Approximate values: calculated results with some random noise added.

When F migration by the vacancy mechanism in HfO2 (Pca21, polar orthorhombic, on O's site, paired with a vacancy of O, charge +1) (remark: At the highest saddle the closed shell isn't the lowest electronic state; If the spin changes on the way, to 2 unpaired electrons, the barrier in r2SCAN could be as low as 2.42 eV; If the spin changes on the way, to 2 unpaired electrons, the barrier in HSE06 could be as low as 2.57 eV; In r2SCAN, in the smaller cell, this record's own spin lies at only 1.73 eV at the highest saddle of the path with 2 unpaired electrons) is treated with approximate r²SCAN, the three-dimensional diffusion barrier (upper limit) is about 2.94 eV.
We consider an α-SeO$_{2}$(100)/zircon-type ZrSiO$_{4}$(110) heterostructure, for which the approximate r²SCAN+rVV10 with HSE06 band edges CBO (film relative to the substrate) is -1.74 eV.
Estimated migration barrier for 3D diffusion for nitrogen diffusing interstitially in ordered Si$_{0.5}$Ge$_{0.5}$ (No. 216, ordered zinc-blende, 1- charge state) (approximate r²SCAN): about 1.02 eV.
Next is O in place of As at the interface of In0.5Al0.5As on In0.5Ga0.5As(001) (1.44×10¹⁴ per cm²), where approximate r²SCAN puts the change in the band discontinuities ΔE$_{v}$ and ΔE$_{c}$ (In$_{0.5}$Al$_{0.5}$As minus In$_{0.5}$Ga$_{0.5}$As) at about 0.0 eV.
Approximate HSE06 binding energy for neutral defects (positive if bound) for $\mathrm{Ti_{Hf}}$-$\mathrm{v_{O}}$ in hafnon (HfSiO$_{4}$): 0.3 eV.
The approximate r²SCAN with HSE06 band edges hole barrier height for YTe/ZnTe(110) (remark: this method failed its lab check) is about 1.29 eV.
If you need the rigid work of separation for the interface between CrW and a-ZrO$_{2}$ (remark: a learned potential made the glass), approximate r²SCAN gives 3.42 J/m2.
Estimated dopant energy difference (Si$_{0.75}$Ge$_{0.25}$ interior minus Si interior) for Te in place of Ge or Si at the interface of Si0.75Ge0.25 on Si(001) (1.69×10¹⁴ per cm²) (remark: the alloy is an ordered stand-in) (approximate HSE06): about -0.05 eV.
Here the metastable transition level ε(3+/2+) measured from the VBM for $\mathrm{S_{O}}$-$\mathrm{v_{Ga}}$ in β-Ga$_{2}$O$_{3}$ (No. 12) (remark: S_O–v_Ga(+3) can rearrange into a lower defect; S_O–v_Ga can rearrange into a lower defect) is given by approximate r²SCAN as 2.5 eV.
[approximate r²SCAN+rVV10 with HSE06 band edges] The electron barrier height for monolayer SnSe2 on Mg(10-10) (remark: the sheet didn't stay whole; this method failed a lab check: a barrier's change between two contacts, against spectra) is about -0.21 eV.
[approximate HSE06] The binding energy for neutral defects (positive if bound) for $\mathrm{F_{O}}$-$\mathrm{F_{O}}$ in Si$_{2}$N$_{2}$O (No. 36) (remark: the host may rearrange around F_O(0)) is about 2.06 eV.
